Crystal, Space group, Functional, Valence spin splitting [meV]
monoclinic RaAgAuGeS₄, "C2, no. 5", ML-r2SCAN with spin–orbit coupling, 0.40
tetragonal V₇Sb₂₁H₂₀O₁₀, "I4̄m2, no. 119", ML-r2SCAN with spin–orbit coupling, 0.47
Ba3Sc2Al10As10, P1, ML-r2SCAN with spin–orbit coupling, 2.23
tetragonal K₂BeGeTe₄, "I4̄2m, no. 121", ML-r2SCAN with spin–orbit coupling, 0.66
hexagonal ZnMoN₂, "P6₃/mmc, no. 194", ML-r2SCAN with spin–orbit coupling, 0.00
monoclinic B₁₆H₁₈N₄P₂, "P2₁/c, no. 14", ML-r2SCAN with spin–orbit coupling, 0.00
α-barium hexafluorozirconate, -, ML-r2SCAN with spin–orbit coupling, 0.00
triclinic Si₂₃H₂₂O₅, "P1, no. 1", ML-r2SCAN with spin–orbit coupling, 0.02
PtGeTe, P213, ML-r2SCAN with spin–orbit coupling, 90.79
tetragonal Ag₂MgI₄, "I4̄2m, no. 121", ML-r2SCAN with spin–orbit coupling, 0.30
rhombohedral Rb₃Au₃P₂, "R3̄m, no. 166", ML-r2SCAN with spin–orbit coupling, 0.00
monoclinic TlHIBr, "Pm, no. 6", ML-r2SCAN with spin–orbit coupling, 21.70
trigonal K₂Si(OH)₆, "P3̄, no. 147", ML-r2SCAN with spin–orbit coupling, 0.00
orthorhombic GaScO₃, "Cmmm, no. 65", ML-r2SCAN with spin–orbit coupling, 0.00
triclinic C₁₄H₁₇FN₂OSe₂, "P1̄, no. 2", ML-r2SCAN with spin–orbit coupling, 0.00
monoclinic AlTa₃N₆, "P2₁/m, no. 11", ML-r2SCAN with spin–orbit coupling, 0.00